Estimates from a network trained on simulations for known or invented materials (not first-principles results)

intermetallic Ce₂Mn₆Be₁₁ in R-3m; ML-r2SCAN; cohesive energy 3.78 eV per atom
intermetallic MgHfIrAl in F-43m; ML-HSE06; optical birefringence 0.000
cesium potassium magnesium chloride Cs₃KMg₂Cl₈ in P-3m1; ML-r2SCAN+rVV10; cohesive energy 3.51 eV per atom
Hf3Mg2Zn2PtO12 in Cmmm, at 300 K; ML-r2SCAN+U; 100 × κC/(κP + κC) 5.9
Sr2Sb2O2Se3 in C2/m; ML-r2SCAN; mh* (DOS) 0.47 m0
SrTeMoS in P3m1; ML-r2SCAN+rVV10; elastic stiffness C11 97 GPa
zirconium ruthenium silicide ZrRu₃Si₂ in P-62m; ML-r2SCAN; absorptive part of the interband relative permittivity at 2 eV 23.5
Bi₃In₅Ta₄S₁₀O₁₂ in P-3m1, at 300 K; ML-r2SCAN; heat-capacity-weighted phonon–phonon linewidth in per cent of frequency 3.38